Estimated by a model fitted to DFT

Compound & Functional & Remark & Ideal work of separation (W$_{sep}$) [J/m²] \\
\hline
film of rhombohedral NaYS$_{2}$(0001) on triclinic HfZrO$_{4}$(101) [baddeleyite (-101)] & surrogate r2SCAN+rVV10 & - & 0.6 \\
R-3m SrUO4(01-12) on R-3m NaYS2(0001) & surrogate r2SCAN+rVV10 & - & 0.7 \\
film of cubic LaSe(100) on rhombohedral ZrCl$_{2}$(0001) & surrogate r2SCAN+rVV10 & this method failed a lab check: work of separation & 0.3 \\
film of hexagonal Ti(10-11) on rhombohedral NaHoS$_{2}$(10-14) & surrogate r2SCAN+rVV10 & this method failed a lab check: work of separation & 1.8 \\